formula, symmetry, theory, hole eff. mass [mₑ]
GaLiXeBr5, No. 11, ML-r²SCAN+rVV10, 4.2